(1 1 0) Na4SnSe4 surface (space group P-421c) by ML-DFT (r2SCAN) → valence band maximum below the vacuum level 4.79 eV
Rh3Pd2PtGa3 (space group P-62m) by ML-DFT (r2SCAN) → estimated energy gap 0.00 eV
KNa3Li4O8 (space group Cmc21) by ML-DFT (r2SCAN) → mean linear CTE at 300 K 25.7 ×10⁻⁶ K⁻¹
SrLiZrO6 (space group C2) by ML-hybrid DFT (HSE06) → estimated energy gap 3.46 eV
CaPb(SeO4)2 (space group C2/m) by ML-r²SCAN+U → m_h 2.94 m_e
ilmenite-structured ZnTiO3(0001) with a NiAl(110) overlayer by ML-r²SCAN+rVV10 (remark: this method failed a lab check) → work of separation (WoS) 1.22 J/m2
amorphous Y89C11 oxide by ML-DFT (r2SCAN) (remark: a learned potential made the glass) → static relative permittivity ε_r 17.7
non-crystalline Mg0.73N0.27 (2.428 g/cm3) by ML-r²SCAN+rVV10 (remark: a learned potential made the glass) → Young's modulus E 87 GPa
Bi2ZnZrO6 (space group Pba2) by ML-r²SCAN+rVV10 → K_0 91 GPa
BAs(001) contacted by TaRh3 by ML-r²SCAN with HSE06 band edges (remark: this method failed a lab check) → n-type Schottky barrier height 1.37 eV
non-crystalline Sb–Se–S (20 at.% Sb, 60 at.% Se and 20 at.% S) by ML-hybrid DFT (HSE06) (remark: a learned potential made the glass) → estimated bandgap without tail states 1.64 eV
ScZr4N3 (space group P63/mmc) by ML-DFT (r2SCAN) → room-temperature resistivity 61 micro-ohm cm